# Estimates from a network trained on simulations for possibly hypothetical materials

Formula  Space group  Case  Method  Heat of solution from its element [eV]
cubic Rh (elemental rhodium)  Fm-3m  dilute Ti solute  ML-DFT (r2SCAN)  -2.7